Estimates, from a fitted model

For each compound: ML-estimated C33 [GPa]; ML-estimated heat of formation [eV/atom]
CaSe0.25S0.75O4: 134 -2.33
Mg2P: 107 -0.59
Tl0.7Pd0.3: 106 -0.19
Be12FeRh2: 352 -0.34
Ca3NiIrS6: 121 -1.40
Sr2Ga7Ag3Se14: 64 -0.88
F2 (P63/mmc, no. 194): 10.6 -0.22
NiAsPdF11: 43.4 -1.86
SrH2O2: 35.5 -2.01
Sr5Ta3: 41.4 0.20
GaAsS4: 43.0 -0.42